Rough figures, taken from calculations and perturbed at random

With approximate DFT-HSE06, we obtain for Cl on O's site next to Ga on Zr's site in monoclinic ZrO2 (P21/c) a binding energy (positive if they attract) (Cl_O(-1) + Ga_Zr(-1) → Cl_O–Ga_Zr(-2)) of 1.7 eV.
With approximate DFT-HSE06, we obtain for the Cl<sub>O</sub>-Zn<sub>Ga</sub> associate in β-Ga<sub>2</sub>O<sub>3</sub> a binding energy (positive if they attract) (Cl_O(+1) + Zn_Ga(+1) → Cl_O–Zn_Ga(+2)) of 0.45 eV.
With approximate DFT-HSE06, we obtain for the F<sub>O</sub>-V<sub>O</sub> associate in corundum (Al<sub>2</sub>O<sub>3</sub>) a binding energy (positive if they attract) (between neutral defects) of 1.2 eV.
With approximate DFT-HSE06, we obtain for the C<sub>O</sub>-Si<sub>Hf</sub> associate in o-HfO<sub>2</sub> (No. 29) a binding energy (positive if they attract) (Fermi level at mid-gap) of 2.94 eV.
With approximate DFT-HSE06, we obtain for Al on Si's site next to Hf on Si's site in β-Si3N4 (P63/m) (remark: some electrons of Al_Si–Hf_Si(-2) may be the host's own) a binding energy (positive if they attract) (Al_Si(-1) + Hf_Si(-1) → Al_Si–Hf_Si(-2)) of -0.01 eV.
With approximate DFT-HSE06, we obtain for Al on Si's site next to O on C's site in 3C-SiC (F-43m) (remark: Al_Si(0) may not be converged) a binding energy (positive if they attract) (Fermi level at the valence band's top) of 1.62 eV.
Calculations on B on Si's site next to interstitial Ni in diamond cubic Si (Fd-3m) with approximate DFT-HSE06 yield a binding energy (positive if they attract) (B_Si(-1) + Ni_i(0) + h⁺ → B_Si–Ni_i(0)) of 0.54 eV.
Calculations on the F<sub>O</sub>-Li<sub>Mg</sub> associate in rock-salt MgO with approximate DFT-HSE06 yield a binding energy (positive if they attract) (F_O(+1) + Li_Mg(-1) → F_O–Li_Mg(0)) of 1.05 eV.
With approximate DFT-HSE06, we obtain for N on S's site next to interstitial H in 2H-MoS2 (P63/mmc) a binding energy (positive if they attract) (Fermi level at the valence band's top) of 2.71 eV.
With approximate DFT-HSE06, we obtain for O on N's site next to interstitial N in wurtzite GaN (P63mc) a binding energy (positive if they attract) (O_N(+1) + N_i(-1) → O_N–N_i(0)) of 1.5 eV.
With approximate DFT-HSE06, we obtain for In on Zn's site next to interstitial H in zinc-blende ZnSe (F-43m) a binding energy (positive if they attract) (between neutral defects) of 2.08 eV.
Calculations on the Ga<sub>Si</sub>-N<sub>O</sub> associate in α-quartz SiO<sub>2</sub> with approximate DFT-HSE06 yield a binding energy (positive if they attract) (Fermi level at mid-gap) of 0.09 eV.
Calculations on Bi on Ge's site next to C on Ge's site in diamond-cubic Ge (Fd-3m) with approximate DFT-HSE06 yield a binding energy (positive if they attract) (between neutral defects) of 0.43 eV.
Calculations on the V<sub>Ga</sub>-Li<sub>i</sub> associate in zinc-blende GaAs with approximate DFT-HSE06 (remark: the atom fills the vacancy; v_Ga can rearrange into a lower defect) yield a binding energy (positive if they attract) (Fermi level at the valence band's top) of 0.98 eV.
Calculations on the La<sub>Ca</sub>-Y<sub>Ca</sub> associate in alpha-CaF<sub>2</sub> with approximate DFT-HSE06 yield a binding energy (positive if they attract) (La_Ca(0) + Y_Ca(+1) → La_Ca–Y_Ca(+1)) of 0.24 eV.
Calculations on the F<sub>O</sub>-Mg<sub>Sc</sub> associate in cubic Sc<sub>2</sub>O<sub>3</sub> with approximate DFT-HSE06 yield a binding energy (positive if they attract) (F_O(+1) + Mg_Sc(0) → F_O–Mg_Sc(+1)) of 0.17 eV.
With approximate DFT-HSE06, we obtain for the W<sub>Hf</sub>-O<sub>i</sub> associate in ZrHfO<sub>4</sub> (No. 7) (an ordered alloy) (remark: W_Hf–O_i(-6) may not be converged; some electrons of W_Hf–O_i(-6) may be the host's own; some electrons of W_Hf(-4) may be the host's own) a binding energy (positive if they attract) (W_Hf(-4) + O_i(-2) → W_Hf–O_i(-6)) of -0.01 eV.
With approximate DFT-HSE06, we obtain for Ga on Si's site next to interstitial H in zinc-blende SiGe (F-43m) (an ordered alloy) a binding energy (positive if they attract) (between neutral defects) of 1.54 eV.
With approximate DFT-HSE06, we obtain for Li on Zn's site next to W on In's site in InGaZnO4 (P2/m) (an ordered alloy) a binding energy (positive if they attract) (Li_Zn(-1) + W_In(+1) → Li_Zn–W_In(0)) of 0.27 eV.
Calculations on the O<sub>N</sub>-Sc<sub>Al</sub> associate in wurtzite AlN (No. 186) with approximate DFT-HSE06 yield a binding energy (positive if they attract) (O_N(0) + Sc_Al(0) → O_N–Sc_Al(0)) of 1.09 eV.
With approximate DFT-HSE06, we obtain for La on Zr's site next to a vacancy of O in ZrSiO4 (I41/amd) a binding energy (positive if they attract) (Fermi level at the host's own trapped electron's level) of 0.07 eV.
Calculations on the C<sub>B</sub>-H<sub>i</sub> associate in BN (No. 216) with approximate DFT-HSE06 yield a binding energy (positive if they attract) (C_B(+1) + H_i(+1) → C_B–H_i(+2)) of -0.51 eV.
With approximate DFT-HSE06, we obtain for the B<sub>C</sub>-Mg<sub>C</sub> associate in diamond (C) a binding energy (positive if they attract) (B_C(-1) + Mg_C(-1) → B_C–Mg_C(-2)) of -1 eV.
With approximate DFT-HSE06, we obtain for the Ta<sub>Sn</sub>-V<sub>Sn</sub> associate in rutile SnO<sub>2</sub> (No. 136) (remark: Ta_Sn–v_Sn can rearrange into a lower defect; v_Sn(-4) may not be converged; v_Sn can rearrange into a lower defect) a binding energy (positive if they attract) (Ta_Sn(+1) + v_Sn(-4) → Ta_Sn–v_Sn(-3)) of 2.55 eV.